Machine-learning estimates, not calculations

## BN (F-43m), Pd migration by the interstitial mechanism, zinc-blende, charge 0
ML-predicted HSE06 results
migration barrier: 1.01 eV

## TiSi2, Cl_Si bound to a nearest-neighbour Si vacancy, C54
estimated r2SCAN results
long-range migration barrier: 1.1 eV